Estimates, from a fitted model

If I recall correctly, Sr2GaAlO5 has an ML-estimated atomic volume Ω of 13.13 Å³.